Estimates for ideal, clean interfaces

{"compound": "R-3m MgCN2(01-12) on Fm-3m ScN(100)", "method": "estimated r2SCAN+rVV10", "ideal work of separation [J/m^2]": 0.98}
{"compound": "cubic SrZrO₃(110) covered by Ir(100)", "method": "estimated r2SCAN+rVV10", "remark": "this method failed a lab check: work of separation", "ideal work of separation [J/m^2]": 1.89}